formula; space group; system; method; remark; result
amorphous S84La16 oxynitride with 40% N; -; -; ML-DFT (r2SCAN); a learned potential made the glass; energy of formation -1.7 eV/atom
InNbPtO5(PtO3); Pca21; neutral O vacancy, O-rich; ML-r2SCAN+rVV10; -; formation energy E_f 2.5 eV
CuMg3LaBaS6; Pnma, no. 62; -; ML-r2SCAN+rVV10; -; isotope-pure κph at T = 300 K, averaged over directions (BTE, r2SCAN) 1.6 W m-1 K-1
BeGeAs2; I-42d; Be on Ge's site; ML-r2SCAN with HSE06 band edges; further charges may be stable; trap level Et − Ev (0/−) 0.0 eV
P-4m2 InGaSb2(100) [zincblende (110)]/P4mm PbTiO3(100) heterointerface; -; -; ML-r2SCAN+rVV10 with HSE06 band edges; -; valence band offset Ev(InGaSb2) − Ev(PbTiO3) 2.1 eV
Mg7Si8O24; C2/m, no. 12; -; ML-DFT (r2SCAN); -; high-frequency dielectric constant 2.4
SnO; Pmn21, no. 31; Cu(Sn); an ML model of the study of a defect (r2SCAN+rVV10, against HSE06's band edges); further charges may be stable; formation energy of the defect with the Fermi level at mid-gap, under growth conditions that favour it 1.8 eV
C19H17Cl2PPd; P-1, no. 2; -; ML-r2SCAN+rVV10; -; predicted bandgap 2.6 eV
SnK2O2; P-1, no. 2; F(O); an ML model of the study of a defect (r2SCAN, against HSE06's band edges, with one trapped carrier's self-interaction removed); further charges may be stable; formation energy of the defect with the Fermi level at mid-gap, under growth conditions that favour it 1.0 eV
TiTl on amorphous HfSiO4; -; -; ML-DFT (r2SCAN); a learned potential made the glass; unrelaxed W_sep 0.6 J/m^2
Bi4TaSc18Se14(11-22) surface; P-6m2, no. 187; -; ML-RPBE; -; adsorption energy of atomic hydrogen at the GGA-RPBE level -0.8 eV
crystalline Pt3Au on amorphous SiO2; -; -; ML-DFT (r2SCAN); a learned potential made the glass; unrelaxed W_sep 0.4 J/m^2